Estimated by a model fitted to DFT

{"formula": "4H-SiC", "case": "nitrogen on the silicon site neighboring oxygen on the silicon site (N_Si–O_Si)", "xc": "ML-HSE06", "remark": "shallow levels aren't counted", "charge-state transition level (-/2-) referenced to the VBM [eV]": 3.04}
{"formula": "diamond cubic Si", "case": "copper interstitial neighboring the manganese interstitial (Cu_i–Mn_i)", "xc": "ML-HSE06", "remark": "shallow levels aren't counted", "charge-state transition level (+/0) referenced to the VBM [eV]": 0.7}
{"formula": "alpha-quartz SiO2", "sg": "P3221", "case": "As on Si's site next to interstitial C", "xc": "ML-estimated HSE06", "remark": "shallow levels aren't counted", "charge-state transition level (0/-) referenced to the VBM [eV]": 4.82}
{"formula": "ferroelectric orthorhombic HfO2", "case": "phosphorus on the oxygen site neighboring scandium on the hafnium site (P_O–Sc_Hf)", "xc": "ML-HSE06", "remark": "shallow levels aren't counted", "charge-state transition level (2+/0) referenced to the VBM [eV]": 2.7}
{"formula": "InGaZnO4", "sg": "P2/m, monoclinic", "case": "lutetium on the gallium site neighboring magnesium on the indium site (Lu_Ga–Mg_In), ordered mixed crystal", "xc": "ML-HSE06", "remark": "shallow levels aren't counted", "charge-state transition level (0/-) referenced to the VBM [eV]": 0.57}
{"formula": "wurtzite AlN", "sg": "P6_3mc, hexagonal", "case": "calcium on the aluminum site neighboring a native nitrogen interstitial (Ca_Al–N_i)", "xc": "estimated HSE06", "remark": "shallow levels aren't counted", "charge-state transition level (2+/+) referenced to the VBM [eV]": 1.05}
{"formula": "corundum (Al2O3)", "case": "lutetium on the aluminum site neighboring an aluminum vacancy (Lu_Al–V_Al)", "xc": "ML-predicted HSE06", "remark": "shallow levels aren't counted", "charge-state transition level (+/0) referenced to the VBM [eV]": 0.99}
{"formula": "zinc-blende GaAs", "case": "lithium on the gallium site neighboring tin on the gallium site (Li_Ga–Sn_Ga)", "xc": "ML-HSE06", "remark": "shallow levels aren't counted", "charge-state transition level (0/-) referenced to the VBM [eV]": 0.05}
{"formula": "rhombohedral LaAlO3", "sg": "R-3c", "case": "Ca on Al's site next to Si on La's site", "xc": "ML-estimated HSE06", "remark": "shallow levels aren't counted", "charge-state transition level (+/0) referenced to the VBM [eV]": 0.73}
{"formula": "wurtzite GaN", "case": "cobalt interstitial neighboring the manganese interstitial (Co_i–Mn_i)", "xc": "ML-HSE06", "remark": "shallow levels aren't counted", "charge-state transition level (+/0) referenced to the VBM [eV]": 3.05}
{"formula": "monoclinic ZrO2", "sg": "P2_1/c, monoclinic", "case": "barium on the zirconium site neighboring tungsten on the zirconium site (Ba_Zr–W_Zr)", "xc": "surrogate HSE06", "remark": "shallow levels aren't counted", "charge-state transition level (2+/0) referenced to the VBM [eV]": 1.11}
{"formula": "2H-MoS2", "case": "nitrogen on the sulfur site neighboring the carbon interstitial (N_S–C_i)", "xc": "ML-predicted HSE06", "remark": "shallow levels aren't counted", "charge-state transition level (+/-) referenced to the VBM [eV]": 1.36}